Surrogate-model predictions

When the Si–Ta complex (SiGa–TaIn) in CuAu-I ordered In0.5Ga0.5As (P-4m2) (an ordered alloy) is calculated with surrogate HSE06, the binding energy of the complex (neutral defects, energy cost of separating the pair) is 0.01 eV. We ran ML-estimated HSE06 on the B–Ca complex (BGa–CaGa) in AsGa and found that its binding energy of the complex ((B_Ga-Ca_Ga)⁻¹ from B_Ga⁰ + Ca_Ga⁻¹, energy cost of separating the pair) is 0.22 eV. When Al on B's site next to Ga on B's site in BN (F-43m) is calculated with estimated HSE06, the binding energy of the complex ((Al_B-Ga_B)⁰ from Al_B⁰ + Ga_B⁰, energy cost of separating the pair) is -0.3 eV. We ran ML-predicted HSE06 on the Ga–Mo complex (GaGe–MoGe) in argutite (GeO2) and found that its binding energy of the complex ((Ga_Ge-Mo_Ge)⁺¹ from Ga_Ge⁻¹ + Mo_Ge⁺², energy cost of separating the pair) is 0.98 eV. We ran ML-HSE06 on the Br–Ge complex (BrN–GeSi) in β-N4Si3 (P63/m) and found that its binding energy of the complex (Fermi energy at the valence band edge, energy cost of separating the pair) is 0.07 eV. We ran ML-predicted HSE06 on the C–Ca complex (CMo–CaMo) in molybdenite (MoS2) (P63/mmc) and found that its binding energy of the complex ((C_Mo-Ca_Mo)⁻³ from C_Mo⁻¹ + Ca_Mo⁻², energy cost of separating the pair) is 0.31 eV. When the Pt–C complex (Pt_C–C_i) in diamond (C) is calculated with estimated HSE06, the binding energy of the complex ((Pt_C-C_i)⁰ from Pt_C⁰ + C_i⁰, energy cost of separating the pair) is 4.2 eV. We ran surrogate HSE06 on La on Al's site next to Sn on Al's site in alpha-Al2O3 (R-3c) and found that its binding energy of the complex (Fermi energy at the valence band edge, energy cost of separating the pair) is -0.4 eV.